Surrogate-model predictions

| Crystal | Symmetry | Case | Method | Remark | Result |
|---|---|---|---|---|---|
| silicon | - | C_i defect adjacent to interstitial Ni | estimated HSE06 | shallow levels aren't counted | transition level above valence band (0/-1) 0.98 eV |
| bixbyite Y2O3 | - | As on O's site next to Ga on Y's site | ML-predicted HSE06 | shallow levels aren't counted | transition level above valence band (+3/+2) 2.13 eV |
| α-Al2O3 | - | vacancy left by a missing O atom paired with an extra Li atom between lattice sites at nearest-neighbour distance | ML-estimated HSE06 | - | binding energy (positive if they attract) (Fermi level at the conduction band's bottom) 2.14 eV |
| 2H-WSe2 | - | Sn on the W sublattice paired with an interstitial Ni atom at nearest-neighbour distance | surrogate HSE06 | - | binding energy (positive if they attract) (Fermi level at mid-gap) 1.01 eV |
| SiGe, ordered as zinc blende (the real alloy is random) | - | S_Ge-Cu_i complex | estimated HSE06 | - | charge-conserving binding energy for S_Ge(0) + Cu_i(-1) → S_Ge–Cu_i(-1) 1.04 eV |
| bulk hexagonal BN | - | Be on B's site next to Cl on N's site | surrogate HSE06 | - | binding energy evaluated at the conduction band's bottom 0.91 eV |
| tetragonal SrTiO3 | I4/mcm | P-on-O substitution in the first coordination shell of the La-on-Sr substitution | estimated HSE06 | - | binding energy (positive if they attract) (between neutral defects) 1.44 eV |
| zinc-blende GaAs | - | Ca on Ga's site next to In on Ga's site | ML-estimated HSE06 | - | binding energy (Fermi level at the valence band's top) -0.05 eV |
| wurtzite ZnO | P63mc | single Li atom replacing Zn and substitutional K on the Zn site side by side | ML-predicted HSE06 | shallow levels aren't counted | position of the +1/0 level above the VBM 0.19 eV |
| cubic CeO2 | - | C_Ce-Fe_Ce pair | estimated HSE06 | - | binding energy for C_Ce(0) + Fe_Ce(+1) → C_Ce–Fe_Ce(+1) 0.78 eV |
| zinc-blende ZnS | F-43m | C on S's site next to P on S's site | ML-predicted HSE06 | - | binding energy for C_S(-2) + P_S(-1) → C_S–P_S(-3) -0.56 eV |
| rutile GeO2 | - | F_O-N_i pair | ML-estimated HSE06 | shallow levels aren't counted | transition level above valence band (+3/+2) 0.64 eV |
| zinc-blende ZnTe | - | fluorine atom occupying a tellurium site next to substitutional phosphorus on the tellurium sublattice | ML-predicted HSE06 | shallow levels aren't counted | transition level above valence band (0/-2) 1.81 eV |
| zinc-blende InP | - | Mo on In's site next to Se on P's site | surrogate HSE06 | - | binding energy, neutral complex from neutral partners 0.71 eV |
| YF3 | - | mobile interstitial Hf, q = +4, orthorhombic | ML-estimated r2SCAN | - | migration barrier 2.41 eV |
| monoclinic ZrO2 | - | single In atom replacing Zr adjacent to P on the Zr sublattice | estimated HSE06 | - | pair binding energy for a Fermi level at the host's own trapped hole's level 0.25 eV |
| HfO2 | Pca21 | Te hopping via vacancies, polar orthorhombic, on O's site, paired with a vacancy of O, charge +1 | ML-estimated r2SCAN | - | kinetic barrier to long-range diffusion 2.86 eV |
| 4H-SiC | - | Se on Si's site next to interstitial K | estimated HSE06 | shallow levels aren't counted | (0/-1) level measured from the valence band maximum 3.07 eV |
| MoS2 | - | W_i^+3, bulk 2H | ML-predicted r2SCAN | - | migration energy 1.53 eV |
| wurtzite AlN | - | S substituting for N directly beside a single Fe interstitial | ML-predicted HSE06 | - | binding energy for S_N(0) + Fe_i(0) → S_N–Fe_i(0) 0.35 eV |
| Si2N2O | Cmc21 | Ca_Si-Li_i complex | estimated HSE06 | shallow levels aren't counted | position of the -1/-3 level above the VBM 6.43 eV |
| cubic Sc2O3 | Ia-3 | one N atom in an interstitial position next to a single Se atom replacing O | ML-HSE06 | - | fixed-charge binding energy (q = +4) -0.3 eV |
| Cu2O | Pn-3m | Na-on-Cu substitution paired with H at an interstitial site at nearest-neighbour distance | surrogate HSE06 | - | binding energy when E_F lies at the valence band's top 0.43 eV |
| InGaZnO4 | P2/m | nearest-neighbour pair of one As atom in place of a host Ga atom and a single Nb atom replacing In, an ordered alloy | ML-HSE06 | - | binding energy (positive if they attract) (As_Ga(0) + Nb_In(+2) → As_Ga–Nb_In(+2)) 0.2 eV |